A fitted model's guesses for materials that may not exist.

Task: estimate the ML-r2SCAN result for ordered K₁.₅Rb₁.₅SrZnF₇ (Pbcm) (remark: without LO-TO splitting).
Answer: top zone-centre optical mode 456 cm^-1

Q: What does ML-r2SCAN give for NbMg₂Y₃N₆ (C2/m) (remark: without LO-TO splitting)?
A: The top zone-centre optical mode is 663 cm^-1.

Q: What does ML-r²SCAN+rVV10 give for W₂FeTe₂S₂ (P-1) (remark: without LO-TO splitting)?
A: The top zone-centre optical mode is 380 cm^-1.

Task: estimate the ML-r²SCAN+rVV10 result for Ba2GaSnP (P21/m) (remark: without LO-TO splitting).
Answer: top zone-centre optical mode 359 cm^-1